Rough figures, taken from calculations and perturbed at random

Crystal & Case & Method & Remark & Result \\
\hline
silicon-I & substitutional Pd impurity next to interstitial H & approximate HSE06 & - & Eb (Pd_{Si}⁰ + H_{i}⁺ → (Pd_{Si}-H_{i})⁺, positive means attraction) 0.97 eV \\
wurtzite zinc oxide & Ag-for-Zn substitution next to a Mg-for-Zn substitution & approximate HSE06 & - & Eb (Fermi level at the valence band maximum, positive means attraction) 0.09 eV \\
alpha-gallium nitride & As-for-N substitution next to a Ga vacancy & approximate HSE06 & As_N–v_Ga can rearrange into a lower defect & Eb (As_{N}⁰ + V_{Ga}⁻ → (As_{N}-V_{Ga})⁻, positive means attraction) 3.4 eV \\